ML estimates for known or invented materials (not simulated directly)

Sc₄Nb₂Al₈CoRh (C2/m, monoclinic) was studied in ML-DFT-r2SCAN, where its lowest plasmon equals 16 eV.